Output of a DFT surrogate for known or invented materials (not first-principles results).

Within ML-r2SCAN+rVV10, triclinic C₇H₁₄O₂Br₂ [P1, No. 1] is found to have a mean electron effective mass of 3.4 m_e.
tetragonal Rb₃NbSe₄ [P4̄2₁c, No. 114] was studied in ML-r2SCAN+rVV10, where its mean electron effective mass equals 1.41 m_e.